# A fitted model's guesses for possibly hypothetical materials

crystal  space group  system  functional  remark  result
AlSbO4  C2/m  interstitial Li  an ML model of the study of a defect (r²SCAN, against HSE06's band edges, with one trapped carrier's self-interaction removed)  further charges may be stable  formation energy of the defect with the Fermi level at mid-gap, under growth conditions that favour it -0.29 eV
Cu2Ag5Zn2  No. 187  -  ML-DFT (r2SCAN)  -  ω_p 7.76 eV
interface of InGaAs (In content 37.5%) with ZnMgSe (Zn content 75%), (001) orientation, at the in-plane lattice constant of In0.25Ga0.75As  -  -  ML-HSE06+SOC  this method failed a lab check  valence band lineup (first layer measured from the second layer) 1.14 eV
La24Ge28Se21S27 glass (at.%)  -  -  ML-r²SCAN with HSE06's shift  a learned potential made the glass; this method failed a lab check  estimated Tauc gap 1.76 eV
Sr6PtTi5O18  No. 156  -  ML-DFT (r2SCAN)  without LO-TO splitting  highest-frequency Γ mode without LO–TO splitting 854 1/cm
LiSi2N3  No. 36  carbon at the nitrogen position (C(N))  ML-r²SCAN with HSE06 band edges  further charges may be stable  (0/−) acceptor level above the valence band 2.00 eV
interface of GaP with ZnCdSe (Zn content 75%), (110) orientation, at the in-plane lattice constant of In0.125Ga0.875As  -  -  ML-HSE06+SOC  this method failed a lab check  valence band lineup (first layer measured from the second layer) 0.54 eV
Nb  No. 229  dilute Cu dopant  ML-DFT (r2SCAN)  -  ΔH_sol (elemental solute reference) 0.46 eV